crystal  space group  method  transverse sound speed [km/s]
Rh15Ru4Cu6Nb5  P-1  ML-r2SCAN meta-GGA  3.07
In2ZrNaClO8F2  P-3m1  ML-r2SCAN meta-GGA  2.41